Surrogate-model predictions

theta-Al2O3 (C2/m), F on O's site next to Mo on Al's site by surrogate HSE06 (remark: shallow levels aren't counted) → transition level above valence band (+1/0) 4.79 eV
alpha-quartz silica (P3221), (Fe_{i}–S_{O}) defect complex by ML-HSE06 → binding energy (positive if they attract) (S_O(0) + Fe_i(+1) → S_O–Fe_i(+1)) 0.21 eV
germanium, (Fe_{Ge}–Be_{Ge}) defect complex by ML-HSE06 → binding energy (positive if they attract) (between neutral defects) 0.31 eV
o-hafnium oxide (Pca21), (Cr_{i}–Ti_{Hf}) defect complex by estimated HSE06 → binding energy (positive if they attract) (Ti_Hf(-1) + Cr_i(-1) → Ti_Hf–Cr_i(-2)) 0.56 eV
4H-silicon carbide, (Na_{i}–N_{C}) defect complex by ML-predicted HSE06 → binding energy (positive if they attract) (N_C(+1) + Na_i(+1) + 2 e⁻ → N_C–Na_i(0)) 0.45 eV
baddeleyite (zirconia), (Te_{O}–Nb_{Zr}) defect complex by ML-predicted HSE06 → binding energy (positive if they attract) (Nb_Zr(-1) + Te_O(0) → Nb_Zr–Te_O(-1)) 0.68 eV
zinc-blende ZnS, interstitial F (F_{i}) diffusion, singly positive by ML-r²SCAN → migration barrier 1.43 eV
bixbyite indium oxide, (Na_{In}–Ge_{In}) defect complex by ML-estimated HSE06 → binding energy (positive if they attract) (Ge_In(+1) + Na_In(0) → Ge_In–Na_In(+1)) 0.58 eV